All results below come from a machine-learned surrogate that estimates what the named method would give; none is a calculation or measurement. Some random noise has been added.

For a system consisting of a single Mn interstitial in the interfacial region of Ti2AlN (MAX phase)/Si(001) (remark: an idealized interface), the estimated r2SCAN segregation energy (minimum dopant energy over interface sites minus its energy within the semiconductor) is -2.8 eV.
Estimated r2SCAN puts the segregation energy (final minus initial energy as the dopant leaves the semiconductor interior for the best interface site) for C at an interstitial site at the Si(111) face beneath a layer of Sn (remark: an idealized interface) at about -0.6 eV.
According to estimated r2SCAN, the interface segregation energy (lowest-energy interface site minus semiconductor bulk site) for P at a site normally held by Ge at the boundary between Ge(001) and a film of RhGe (remark: an idealized interface) equals -1.4 eV.
For Sn on the Si sublattice in the interfacial region of GdSi/SiGe(001) (remark: an idealized interface), we find the estimated r2SCAN segregation energy (minimum dopant energy over interface sites minus its energy within the semiconductor) to be about -0.37 eV.
The estimated r2SCAN number for the minimum segregation energy (interface minus semiconductor interior, at the most favourable site) of interstitial Ru placed at the Pt2Ge-on-Si(001) interface (remark: an idealized interface) is about -2.6 eV.
Applied to an extra B atom between lattice sites at the interface between amorphous HfO2 and Si(001) (remark: an idealized interface; a learned potential made the glass), estimated r2SCAN gives the segregation energy (minimum dopant energy over interface sites minus its energy within the semiconductor) as -2.06 eV.
For an extra Mo atom between lattice sites located at the Si(111)/La boundary (remark: an idealized interface), we find the estimated r2SCAN solute segregation energy (energy with the dopant at its preferred interface site less that with it in the semiconductor) to be -2.64 eV.
Note that the estimated r2SCAN dopant segregation energy (positive if the dopant prefers the semiconductor interior to every interface site) for an extra W atom between lattice sites in the interfacial region of TaSi2/Ge(111) (remark: an idealized interface) is about -3.65 eV.
In estimated r2SCAN, the bulk-to-interface transfer energy (dopant energy at the best interface site minus that in the semiconductor) associated with the Ti interstitial at the junction of amorphous Al2O3 and Si(001) (remark: an idealized interface; a learned potential made the glass) is about -0.8 eV.
